To the reader: each result here is what a machine-learned model estimates the named functional would give, not a calculation or measurement. Some random noise has been added.

With exchange and correlation described by estimated r2SCAN, the relaxed film-substrate work of separation for the ruthenium(0001)/magnesium oxide (001) (rock salt structure) stack with 0.80 ML of H between the layers (remark: not checked against measurements) is 0.3 J/m^2.
Here the pair binding energy (neutral pair from neutral constituents, energy released on pairing) for Al on Si's site next to B on Si's site in zinc-blende SiGe (F-43m, an ordered alloy) is given by estimated HSE06 as 0.4 eV.
The estimated HSE06 result for the E_bind (neutral pair from neutral constituents, energy cost of separating the pair) of the hafnium-sodium pair (Hf_Ge–Naᵢ) in Ge is about 0.3 eV.
Applied to a layer of molybdenum(110) on a substrate of lanthanum scandate (100) (orthorhombic perovskite structure) with an amount of F equivalent to 0.42 ML sandwiched between them (remark: not checked against measurements), estimated r2SCAN gives the relaxed separation work as about 1.66 J/m^2.
